Approximate values from a learned model for known or invented materials

[ML-r2SCAN with hybrid band edges] GaN channel with an a-La0.7Ba0.3O0.82N0.35 dielectric (remark: a learned potential made the glass; this method failed a lab check): ΔE_c (barrier for electrons) = 0.24 eV
[ML-r2SCAN] BeLa2N3Sr (104) [P4/mmm]: vacuum work function = 2.03 eV